Estimated by a model fitted to DFT

Formula	Method	Remark	Work of separation [J/m²]
Fm-3m Au(111) on Imma BaAg2(121)	surrogate r²SCAN+rVV10	-	1.91
Ir(100) on TbHg(100)	surrogate r²SCAN+rVV10	-	4.85
Pt6Si5(001) on Ba2BiSbO6(10-14)	surrogate r²SCAN+rVV10	this method failed a lab check: work of separation	1.61
P6/mmm YB2(10-11) on Fm-3m DyH2(111)	surrogate r²SCAN+rVV10	-	1.76